Compound	Method	Remark	Electron barrier from the first layer into the second [eV]
Si/Si0.28125Ge0.65625Sn0.0625 on Ge(110)	ML-HSE06 with spin–orbit coupling	this method failed a lab check	0.4